{"formula": "monoclinic Er3ZnAg5GeSe10", "sg": "No. 4", "xc": "ML-DFT-r2SCAN", "electronic contribution to the dielectric constant": 8}
{"formula": "In0.5625Ga0.4375As0.875P0.125/In0.3125Al0.4375Ga0.25As0.3125P0.6875 on InP(001)", "xc": "ML-HSE06 + SOC", "remark": "this method failed a lab check", "VBM of In0.5625Ga0.4375As0.875P0.125 relative to In0.3125Al0.4375Ga0.25As0.3125P0.6875 [eV]": 0.3}
{"formula": "tetragonal HfTaN(110)", "sg": "No. 129", "xc": "ML-DFT-r2SCAN", "workfunction [eV]": 3.8}
{"formula": "melt-quenched amorphous (WO3)0.482(ZnO)0.293(SiO2)0.178(Ga2O3)0.047", "xc": "ML-r²SCAN with HSE06's shift", "remark": "a learned potential made the glass; this method failed a lab check", "predicted optical gap E_opt from Tauc extrapolation [eV]": 4.3}
{"formula": "triclinic Ta4Nb4VCrO24", "sg": "No. 1", "xc": "ML-r²SCAN+U", "B0 [GPa]": 130}
{"formula": "tetragonal AuAs4", "sg": "No. 92", "xc": "ML-r²SCAN+rVV10", "B0 [GPa]": 64}
{"formula": "ZnTe/MgS on GaAs(001)", "xc": "ML-HSE06 + SOC", "remark": "this method failed a lab check", "CBM of MgS relative to ZnTe [eV]": -0.1}
{"formula": "monolayer InSe supported on Cd (0001)", "xc": "ML-r²SCAN+rVV10 with HSE06 band edges", "remark": "this method failed a lab check", "Schottky barrier to the conduction band [eV]": 0.1}
{"formula": "tetragonal Ba3In2O6 (001) on monoclinic HfZrO4 (001) [ferroelectric hafnia (100)]", "xc": "ML-r²SCAN+rVV10 with HSE06 band edges", "VBM of Ba3In2O6 relative to HfZrO4 [eV]": 0.8}
{"formula": "monoclinic SrErTa2H3F7(40-1)", "sg": "No. 12", "xc": "ML-DFT-r2SCAN", "surface formation energy [J m-2]": 0.4}
{"formula": "orthorhombic LiCr4Ga3O11", "sg": "No. 58", "xc": "ML-DFT-HSE06", "predicted Eg [eV]": 4.4}
{"formula": "AlP0.3125As0.6875/In0.125Al0.6875Ga0.1875As0.875P0.125 interface on a (001) Al0.4375Ga0.5625As substrate", "xc": "ML-HSE06 + SOC", "remark": "this method failed a lab check", "CBM of In0.125Al0.6875Ga0.1875As0.875P0.125 relative to AlAs0.6875P0.3125 [eV]": 0.3}